Surrogate-model predictions

According to surrogate DFT-HSE06, Si on O's site next to interstitial N in monoclinic HfO2 [P21/c] (remark: shallow levels aren't counted) has a transition level above valence band (+1/-1) of 3.5 eV. According to surrogate DFT-HSE06, O_C–In_Si in 4H-SiC (remark: shallow levels aren't counted) has a transition level above valence band (+1/0) of 2.58 eV.